Surrogate-model predictions

With surrogate r2SCAN+rVV10, we obtain for P4/mmm Ba2Nb5O9(001) on F-43m CuI(110) (remark: this method failed a lab check: work of separation) a work of separation of 0.7 J/m².